Machine-learning estimates, not calculations

[ML-estimated HSE] h-BN (P6_3/mmc), O_i-W_B associate (remark: shallow levels aren't counted): (2+/+) level's depth below the conduction band minimum = 4.71 eV
[ML-estimated HSE] HfZrO4 (Pc), I on O's site next to W on Hf's site, an ordered alloy (remark: shallow levels aren't counted): (5+/3+) level's depth below the conduction band minimum = 4.88 eV
[ML-predicted HSE] rhombohedral LaAlO3 (R-3c), Ge on La's site next to W on Al's site (remark: shallow levels aren't counted): (3−/4−) level's depth below the conduction band minimum = 0.15 eV
[ML-estimated HSE] wurtzite AlN (P6_3mc), N_i-Fe_Al associate (remark: shallow levels aren't counted): (2−/4−) level's depth below the conduction band minimum = 0.17 eV
[ML-HSE] zinc-blende InP, Cr_i-Al_In associate (remark: shallow levels aren't counted): donor ionization energy (+/0) = 0.26 eV
[ML-estimated HSE] alpha-quartz SiO2, Zr_Si-Sr_Si associate (remark: shallow levels aren't counted): (2+/+) level's depth below the conduction band minimum = 7.24 eV
[ML-estimated HSE] monoclinic HfO2 (P21/c), B on Hf's site next to Ti on Hf's site (remark: shallow levels aren't counted): (3−/4−) level's depth below the conduction band minimum = 0.02 eV
[ML-predicted HSE] Si-I, Mn_i-Cr_i associate (remark: shallow levels aren't counted): (2+/+) level's depth below the conduction band minimum = 0.77 eV
[ML-HSE] α-Al2O3 (R-3c), Fe on Al's site next to interstitial Co (remark: shallow levels aren't counted): (3+/2+) level's depth below the conduction band minimum = 7.48 eV
[surrogate HSE] wurtzite ZnO, complex formed by vanadium at an interstitial site and S replacing O (remark: shallow levels aren't counted): (2+/+) level's depth below the conduction band minimum = 0.62 eV
[ML-HSE] 4H-SiC, S_C-Ga_C associate (remark: shallow levels aren't counted): donor ionization energy (+/0) = 0.18 eV
[ML-predicted HSE] 2H-MoS2 (P6_3/mmc), C_S-B_Mo associate (remark: shallow levels aren't counted): (0/−) level's depth below the conduction band minimum = 1 eV